Machine-learning estimates, not calculations

wurtzite GaN, Lu replacing a Ga atom beside a Ge_Ga substitution by surrogate HSE06 => binding energy of the +1 complex 0.04 eV
cubic In2O3, Li_i defect as a nearest neighbour of Si on the In sublattice by ML-HSE06 => charge-conserving binding energy for Si_In(+1) + Li_i(+1) → Si_In–Li_i(+2) 0.1 eV
monoclinic ZrO2, Fe at a site normally held by Zr immediately neighbouring Se at a site normally held by O by ML-HSE06 => binding energy of the pair in charge state +2 1.44 eV
rutile TiO2, Mn atom occupying a Ti site paired with an extra, interstitial Cu atom by ML-predicted HSE06 => binding energy of the pair in charge state +5 -0.11 eV
α-Al2O3, one Cu atom in an interstitial position with Ge on the Al sublattice as its nearest neighbour by surrogate HSE06 (remark: shallow levels aren't counted) => (+2/0) level measured from the valence band maximum 4.87 eV
diamond cubic Si (Fd-3m), Ni interstitial directly beside an interstitial C atom by estimated HSE06 (remark: shallow levels aren't counted) => location of ε(0/-1) above the valence band edge 0.98 eV
2H-AlN, Lu_Al substitution paired with an O_i interstitial by ML-predicted HSE06 (remark: shallow levels aren't counted) => thermodynamic +1/0 level above the valence band 0.43 eV
monoclinic HfO2, copper atom at an interstitial site beside niobium in place of one hafnium atom by ML-predicted HSE06 => pair binding energy (Nb_Hf(+1) + Cu_i(+2) → Nb_Hf–Cu_i(+3)) -0.32 eV
sinoite (Si2N2O), 1NN complex of a single B atom replacing Si with F at an interstitial site by estimated HSE06 (remark: shallow levels aren't counted) => location of ε(0/-1) above the valence band edge 2.19 eV
2H-WS2 (P63/mmc), nearest-neighbor pair of a K_W substitution and substitutional In on the W sublattice by ML-predicted HSE06 => binding energy when E_F lies at the valence band's top 1.23 eV
α-quartz SiO2, O_i defect in the first coordination shell of substitutional As on the O site by ML-estimated HSE06 => binding energy (positive if they attract) (between neutral defects) 3.85 eV
CuAu-type InGaAs2, S_As substitutional defect adjacent to the Lu_Ga substitutional defect, an ordered alloy by ML-predicted HSE06 => association energy for Lu_Ga(0) + S_As(+1) → Lu_Ga–S_As(+1) 0.26 eV
β-Ga2O3, nearest-neighbour pair of one O atom in an interstitial position and Li at an interstitial site by estimated HSE06 => pair binding energy (Li_i(+1) + O_i(0) → Li_i–O_i(+1)) 0.31 eV
Nb (Im-3m), In_Nb–V_Nb pair, bcc by estimated r2SCAN => diffusion barrier 1.06 eV
4H-SiC (P63mc), Bi on Si's site next to Pt on C's site by ML-estimated HSE06 (remark: shallow levels aren't counted) => transition level for +1/0 relative to the VBM 1.71 eV
hafnon, HfSiO4, vacancy left by a missing Si atom directly beside the Si monovacancy by ML-HSE06 => fixed-charge binding energy for v_Si(0) + v_Si(0) → v_Si–v_Si(0) 1.32 eV
Ni, vacancy-mediated Ba_Ni (V_Ni partner), fcc by ML-r2SCAN => rate-limiting migration barrier 1.9 eV
cubic Y2O3 (Ia-3), substitutional Fe on the Y site adjacent to interstitial Na by estimated HSE06 (remark: shallow levels aren't counted) => -1/-2 charge-state transition energy above the VBM 5.62 eV
cubic Sc2O3, F at a site normally held by O directly beside Y occupying one Sc site by ML-HSE06 => fixed-charge binding energy for F_O(-1) + Y_Sc(-2) → F_O–Y_Sc(-3) 0.4 eV
zinc-blende InP, Ge_In-Mg_In complex by estimated HSE06 => energy released by the reaction Ge_In(+1) + Mg_In(-1) → Ge_In–Mg_In(0) 0.29 eV
ZnTe (F-43m), Hf on the Zn sublattice and a single Zn vacancy side by side by estimated HSE06 (remark: shallow levels aren't counted) => ε(0/-2) − E_V 2.01 eV
zinc-blende GaAs, single Na atom replacing Ga as a nearest neighbour of Ti occupying one Ga site by estimated HSE06 => neutral-state association energy 1.06 eV
WC-type TaN, vacancy-mediated Ga_N (V_N partner) by estimated r2SCAN => kinetic barrier to long-range diffusion 4.43 eV
Hf0.5Zr0.5O2 in hafnia's polar orthorhombic form, with Hf and Zr in alternate (001) planes, interstitial F next to interstitial Mn by ML-predicted HSE06 (remark: shallow levels aren't counted) => +4/+3 level relative to the VBM 0.85 eV
tetragonal SrTiO3, Zr substituting for Sr paired with an extra, interstitial Ni atom by ML-predicted HSE06 (remark: shallow levels aren't counted) => ε(+3/+2) referenced to the valence band edge 2.83 eV
beta-Si3N4, interstitial C next to interstitial Cr by estimated HSE06 (remark: shallow levels aren't counted) => transition level above valence band (+3/+2) 0.05 eV
cubic BAs (F-43m), indium replacing a boron atom next to zinc in place of one boron atom by surrogate HSE06 (remark: shallow levels aren't counted) => +1/-1 ionization level above the VBM 0.25 eV
hexagonal La2O3, vacancy of La next to interstitial Be by ML-HSE06 => binding energy for all-neutral constituents 6.88 eV
bulk hexagonal BN, Si on the N sublattice paired with a single Na interstitial at nearest-neighbour distance by surrogate HSE06 (remark: shallow levels aren't counted) => ε(+2/+1) above the valence band maximum 1.23 eV
zinc-blende SiGe, Mg substituting for Si as a nearest neighbour of Ga substituting for Si, an ordered alloy by estimated HSE06 (remark: shallow levels aren't counted) => E(0/-1) − E_VBM 0.11 eV
ZnSe (F-43m), vacancy-mediated C diffusion, zinc-blende, on Se's site, paired with a vacancy of Se, charge 0 by surrogate HSE06 => rate-limiting migration barrier 2.05 eV
litharge-type SnO, Sr on Sn's site next to interstitial Na by ML-predicted HSE06 => association energy for Sr_Sn(0) + Na_i(+1) → Sr_Sn–Na_i(+1) 0.04 eV